Machine-learning estimates, not calculations

When Ca(001)/rock salt-type BaO(110) is calculated with ML-r2SCAN+rVV10 (remark: this method failed a lab check: a work of adhesion's change between two substrates), the work of separation is 1.02 J/m².